Approximate values from a learned model for possibly hypothetical materials:

P-6m2 WC(10-10) on Fddd Ag2SO4(111) by ML-r²SCAN+rVV10 (remark: this method failed a lab check) -> work of separation 1.04 J/m2
tetragonal TiAl(101) covered by cubic GaSb(110) by ML-r²SCAN+rVV10 (remark: this method failed a lab check) -> work of separation 1.73 J/m2
cubic SnTe(100) covered by cubic RhSi(110) by ML-r²SCAN+rVV10 (remark: this method failed a lab check) -> work of separation 1.13 J/m2
trigonal Se(10-10) covered by cubic InAs(111)A by ML-r²SCAN+rVV10 (remark: this method failed a lab check) -> work of separation 0.68 J/m2
tetragonal SnO2(100) covered by hexagonal Pd2Si(0001) by ML-r²SCAN+rVV10 (remark: this method failed a lab check) -> work of separation 1.67 J/m2
cubic Li2Se(111) covered by monoclinic CuAl(10-1) by ML-r²SCAN+rVV10 (remark: this method failed a lab check) -> work of separation 0.68 J/m2
PbFCl-type LaSF(001) covered by rhombohedral NaBiO3(0001), lattice match 2 by ML-r²SCAN+rVV10 (remark: this method failed a lab check) -> work of separation 0.39 J/m2
cubic BeS(110) covered by rhombohedral RbDyO2(10-14) by ML-r²SCAN+rVV10 (remark: this method failed a lab check) -> work of separation 0.78 J/m2
hexagonal Hf5Si3(10-10) covered by cubic Ca3SnO(110) by ML-r²SCAN+rVV10 (remark: this method failed a lab check) -> work of separation 1.72 J/m2
tetragonal Ba2ZrO4(001) covered by α-Mg3Sb2(0001) by ML-r²SCAN+rVV10 (remark: this method failed a lab check) -> work of separation 1.18 J/m2
I-42d CuAlTe2(110) on Fm-3m Li3Sb(110) by ML-r²SCAN+rVV10 (remark: this method failed a lab check) -> work of separation 1.03 J/m2
trigonal AlPO4(10-10) covered by hexagonal Dy(0001) by ML-r²SCAN+rVV10 (remark: this method failed a lab check) -> work of separation 1.69 J/m2
trigonal Tm2O2S(0001) covered by orthorhombic Sr2PdO3(001), lattice match 2 by ML-r²SCAN+rVV10 (remark: this method failed a lab check) -> work of separation 0.82 J/m2
chalcopyrite-type CuPN2(100) covered by rhombohedral Pt3Te4(0001) by ML-r²SCAN+rVV10 (remark: this method failed a lab check) -> work of separation 0.81 J/m2
rhombohedral AgScO2(11-20) covered by cubic LiBr(100), lattice match 2 by ML-r²SCAN+rVV10 (remark: this method failed a lab check) -> work of separation 0.75 J/m2
trigonal ZrTe2(0001) covered by D03 LaMg3(111) by ML-r²SCAN+rVV10 (remark: this method failed a lab check) -> work of separation 1.30 J/m2
Fd-3m YIr2(110) on Ia-3 Y2O3(110) by ML-r²SCAN+rVV10 (remark: this method failed a lab check) -> work of separation 2.15 J/m2
monoclinic Y2MoO6(010) covered by TaN(11-20) (P-62m) by ML-r²SCAN+rVV10 (remark: this method failed a lab check) -> work of separation 1.49 J/m2
orthorhombic NiSi(001) covered by rhombohedral HgIn(10-14) by ML-r²SCAN+rVV10 (remark: this method failed a lab check) -> work of separation 1.88 J/m2
tetragonal Na3PaF8(110) covered by hexagonal LaZn5(10-10) by ML-r²SCAN+rVV10 (remark: this method failed a lab check) -> work of separation 1.02 J/m2
trigonal CaMg2As2(0001) covered by rhombohedral Ga2O3(10-11) by ML-r²SCAN+rVV10 (remark: this method failed a lab check) -> work of separation 1.61 J/m2
orthorhombic CoB(110) covered by AlB2-type ThNi2(10-11) by ML-r²SCAN+rVV10 (remark: this method failed a lab check) -> work of separation 4.02 J/m2
Fm-3m VN(100) on Pn-3m SiC2N4(111) by ML-r²SCAN+rVV10 (remark: this method failed a lab check) -> work of separation 1.13 J/m2
rhombohedral Ga3PO7(11-20) covered by tetragonal Nb5Si3(110) by ML-r²SCAN+rVV10 (remark: this method failed a lab check) -> work of separation 3.22 J/m2
cubic ZnSe(110) covered by tetragonal CoPt(100) by ML-r²SCAN+rVV10 (remark: this method failed a lab check) -> work of separation 1.75 J/m2
cubic GaSb(110) covered by rock-salt KF(100) by ML-r²SCAN+rVV10 (remark: this method failed a lab check) -> work of separation 0.17 J/m2
rhombohedral AlF3(01-12) covered by cubic CoSi(100) by ML-r²SCAN+rVV10 (remark: this method failed a lab check) -> work of separation 0.42 J/m2
tetragonal Co2B(101) covered by cubic YP(100) by ML-r²SCAN+rVV10 (remark: this method failed a lab check) -> work of separation 2.46 J/m2
rock-salt NdSb(100) covered by trigonal Ge2As2Te5(0001) by ML-r²SCAN+rVV10 (remark: this method failed a lab check) -> work of separation 0.50 J/m2
P4/mbm Nb3B2(100) on Fm-3m Cu(100), fit 4 by ML-r²SCAN+rVV10 (remark: this method failed a lab check) -> work of separation 3.73 J/m2
C2/m SrBi2O4(100) on P63/m PrBr3(10-10) by ML-r²SCAN+rVV10 (remark: this method failed a lab check) -> work of separation 0.15 J/m2
tetragonal MoSi2(001) covered by rhombohedral KErS2(10-14) by ML-r²SCAN+rVV10 (remark: this method failed a lab check) -> work of separation 0.91 J/m2